trigonal Sr₂La₆Cu₄Ge₁₃Pd₁₅ (space group P3) by ML-r2SCAN -> mean ε2 over 800–2500 nm (interband only, no Drude term) 33
cubic Pd₂PtGa (space group Fm3̄m) by ML-r2SCAN -> mean ε2 over 800–2500 nm (interband only, no Drude term) 38
tetragonal Pd₂RuAl (space group P4/mmm) by ML-r2SCAN -> mean ε2 over 800–2500 nm (interband only, no Drude term) 49
tetragonal TaAu₃ (space group P4/mmm) by ML-r2SCAN -> mean ε2 over 800–2500 nm (interband only, no Drude term) 38
orthorhombic Ca₄SbAsP₃ (space group Imm2) by ML-r2SCAN+rVV10 -> mean ε2 over 800–2500 nm (interband only, no Drude term) 4
tetragonal Nd₅Ni₃Si₄ (space group P4/mbm) by ML-r2SCAN -> mean ε2 over 800–2500 nm (interband only, no Drude term) 32
La2Sc4NGe3 (space group P-4m2) by ML-r2SCAN -> mean ε2 over 800–2500 nm (interband only, no Drude term) 20
tetragonal Ir₂CrGe (space group I4/mmm) by ML-r2SCAN -> mean ε2 over 800–2500 nm (interband only, no Drude term) 24